According to ML-r2SCAN+rVV10 with HSE06 band edges, the Rb2PtCl6(111)/SiO2(101) (P41212) heterointerface has a valence-band offset (film minus the substrate) of 1.8 eV.
At the ML-r2SCAN+rVV10 with HSE06 band edges level, the CaCl2(100)/HfS3(001) heterointerface shows a valence-band offset (film minus the substrate) of -2.3 eV.
At the ML-r2SCAN+rVV10 with HSE06 band edges level, I-42d ZnCN2(110) on P63/mmc MoTe2(0001) shows a valence-band offset (film minus the substrate) of -2.0 eV.
At the ML-r2SCAN+rVV10 with HSE06 band edges level, the GeSe(100)/BaZrO3(110) heterointerface shows a valence-band offset (film minus the substrate) of 3.0 eV.
At the ML-r2SCAN+rVV10 with HSE06 band edges level, the Nd2O2Se(0001)/Cs2S3(110) heterointerface (remark: 4f levels left out) shows a valence-band offset (film minus the substrate) of -0.1 eV.
According to ML-r2SCAN+rVV10 with HSE06 band edges, the tetragonal BaTiO3(100)/MoO3(100) heterointerface has a valence-band offset (film minus the substrate) of 2.3 eV.
At the ML-r2SCAN+rVV10 with HSE06 band edges level, Pnma MoO3(100) on P2/c YTaO4(001) shows a valence-band offset (film minus the substrate) of -1.3 eV.
At the ML-r2SCAN+rVV10 with HSE06 band edges level, the YSF(10-10)/cubic C(111) heterointerface shows a valence-band offset (film minus the substrate) of 0.1 eV.